A fitted model's guesses for possibly hypothetical materials

Compound  Space group  Theory  Maximum polar-mode LO frequency ω_LO [cm^-1]
Ra8V7O22  P-4m2, #115  ML-r2SCAN+U and PBEsol+U  875
TlAsO3  R-3  ML-r2SCAN and r2SCAN+rVV10  744
TiNb2O5  P-4, #81  ML-r2SCAN+U and HSE06  754
MgHg2BeTe4  I-42m, #121  ML-r2SCAN+rVV10 and r2SCAN  421
BaCa3TeMoO9  Pmmn, #59  ML-r2SCAN+U and HSE06  859
H22C9N9  P-1, #2  ML-r2SCAN meta-GGA  3421
RbNdS2  R-3m, #166  ML-r2SCAN+rVV10 and r2SCAN  286
YLaV2O8  I-4m2, #119  ML-r2SCAN meta-GGA  956
MgSb2S4  C2/m, #12  ML-r2SCAN and r2SCAN+rVV10  365
Cs4Rb2Ni9S12  Fmmm  ML-r2SCAN meta-GGA  380
MoO(P2O7)  P21/c  ML-r2SCAN meta-GGA  1342
K2NaGaP2  Cc, #9  ML-r2SCAN+rVV10 and r2SCAN  336